Estimated by a model fitted to DFT

surrogate r2SCAN+rVV10 gives RuP₂(010) on a CsAgO(101) substrate a work of separation W_sep of 0.51 J/m².
surrogate r2SCAN+rVV10 gives B₆P(011̄2) on a monoclinic HfZrO₄(102) [ferroelectric hafnia (210)] substrate a work of separation W_sep of 2.17 J/m².
surrogate r2SCAN+rVV10 predicts that BaMg₂Sb₂(0001) on a hexagonal MoTe₂(0001) substrate has a work of separation W_sep of 0.39 J/m².
surrogate r2SCAN+rVV10 predicts that Pt₃Te₄(0001) on a PbSb₂O₆(101̄1) substrate (remark: this method failed a lab check: work of separation) has a work of separation W_sep of 0.39 J/m².
surrogate r2SCAN+rVV10 gives PtP₂(100) on a SrBi₂Ta₂O₉(100) substrate a work of separation W_sep of 1.97 J/m².
surrogate r2SCAN+rVV10 gives Sb(0001) on a NiSb₂(010) substrate a work of separation W_sep of 0.53 J/m².
surrogate r2SCAN+rVV10 predicts that RuB₂(001) on a HfH₂(112) substrate has a work of separation W_sep of 3.26 J/m².
surrogate r2SCAN+rVV10 predicts that Mg(0001) on a TiAlN₂(001) [rock salt (100)] substrate has a work of separation W_sep of 1.36 J/m².